Surrogate-model predictions

ML-HSE06 predicts that the P_In-Zn_In pair in bixbyite In2O3 has an association energy for P_In(+2) + Zn_In(0) → P_In–Zn_In(+2) of 0.8 eV. surrogate HSE06 predicts that N on C's site next to Si on C's site in diamond has a neutral-state association energy of 1 eV. surrogate HSE06 gives Ga at a site normally held by N and Mg at a site normally held by Si side by side in orthorhombic Si2N2O a complex binding energy with E_F at mid-gap of 1.03 eV. ML-estimated HSE06 predicts that the Mg_Si-Na_Hf pair in HfSiO4 [I41/amd] has a binding energy of the complex formed via Mg_Si(0) + Na_Hf(0) → Mg_Si–Na_Hf(0) of 1.76 eV. ML-predicted HSE06 gives the first-neighbour pair formed by one La atom in place of a host Zr atom and substitutional Sb on the Zr site in zircon, ZrSiO4 a binding energy (positive if they attract) (Fermi level at the valence band's top) of 0.01 eV. ML-HSE06 gives a Zn substitutional adjacent to the vanadium interstitial in alpha-germanium a binding energy for neutral pair from neutral constituents (energy released on pairing) of 2.35 eV. ML-HSE06 predicts that the nearest-neighbour pair of C substituting for La and the Sr-on-La substitution in rhombohedral LaAlO3 [R-3c] has a binding energy of the pair in charge state +2 of 0.8 eV. estimated HSE06 gives Mg on Ge's site next to Y on Ge's site in quartz-type GeO2 a binding energy (positive if they attract) (Fermi level at mid-gap) of 1.3 eV. ML-HSE06 predicts that the first-neighbour pair formed by the O interstitial and Mg substituting for Ga in zinc-blende GaP has a pair binding energy (Mg_Ga(-1) + O_i(0) → Mg_Ga–O_i(-1)) of 0.29 eV. ML-estimated HSE06 gives B on Ga's site next to Te on O's site in crystalline InGaZnO4, with Ga and Zn ordered in rows a binding energy (positive if they attract) (between neutral defects) of 0.97 eV. surrogate HSE06 predicts that interstitial Ce next to interstitial vanadium (V, which isn't a vacancy) in ceria (CeO2) [Fm-3m] has an association energy (isolated defects minus complex) for Ce_{i}[+3] + vanadium_{i}[+1] ⇌ (Ce_{i}-vanadium_{i})[+4] of 0.19 eV. ML-predicted HSE06 predicts that one S atom in place of a host As atom as a nearest neighbour of the C-on-Ga substitution in zinc-blende GaAs has an energy released by the reaction C_Ga(+1) + S_As(+1) → C_Ga–S_As(+2) of -0.36 eV.